These calculated values have been blurred a little, so none is exact.

Approximate dielectric-dependent hybrid+SOC puts the valence-band offset (Ca₀.₅Pb₀.₅SnO₃ minus SrSnO₃) for Ca0.5Pb0.5SnO3/SrSnO3 on Ca0.5Pb0.5SnO3(001) at 1.42 eV.
For the Zn₀.₈₁₂₅Hg₀.₁₈₇₅Te/Zn₀.₂₅Cd₀.₇₅Se₀.₆₈₇₅Te₀.₃₁₂₅ heterojunction grown on Hg₀.₁₈₇₅Zn₀.₈₁₂₅Te(001), the valence-band offset (Hg₀.₁₈₇₅Zn₀.₈₁₂₅Te minus Zn₀.₂₅Cd₀.₇₅Se₀.₆₈₇₅Te₀.₃₁₂₅) expected from approximate HSE06+SOC is 0.5 eV.
In the approximate HSE06+SOC description of Al0.1875Ga0.8125As/Al0.625Ga0.375As on GaAs(001), the valence-band offset (Al₀.₁₈₇₅Ga₀.₈₁₂₅As minus Al₀.₆₂₅Ga₀.₃₇₅As) is 0.40 eV.
Approximate HSE06+SOC puts the valence-band offset (Zn₀.₃₁₂₅Cd₀.₆₈₇₅Te minus Hg₀.₂₅Cd₀.₇₅Te) for the Cd₀.₆₈₇₅Zn₀.₃₁₂₅Te/Cd₀.₇₅Hg₀.₂₅Te heterojunction grown on CdTe(110) at 0.1 eV.
The valence-band offset (SrSnO₃ minus LaScO₃) that approximate dielectric-dependent hybrid+SOC assigns to the SrSnO₃/LaScO₃ heterojunction grown on LaInO₃(001) is about -0.83 eV.
Next is the β-Ga₂O₃/β-AlGaO₃ heterojunction grown on β-Al₀.₅Ga₁.₅O₃(001) (remark: this method failed a lab check: barrier for holes), where approximate dielectric-dependent hybrid+SOC puts the valence-band offset (β-Ga₂O₃ minus β-AlGaO₃) at 0.20 eV.
Question: For SrZrO3/LaAl0.5Lu0.5O3 on LaAl0.5Lu0.5O3(001), what is the valence-band offset (SrZrO₃ minus LaAl₀.₅Lu₀.₅O₃) in approximate dielectric-dependent hybrid+SOC? Answer: about -0.76 eV.
The entry for the MgS/ZnSe heterojunction grown on ZnSe(001) records the approximate HSE06+SOC valence-band offset (MgS minus ZnSe) as about -1.4 eV.
